# Values estimated by a neural network for materials that may not exist (not first-principles results)

With ML-HSE06, we obtain for CdGaSBr (P3m1, trigonal) an estimated band gap of 2.00 eV.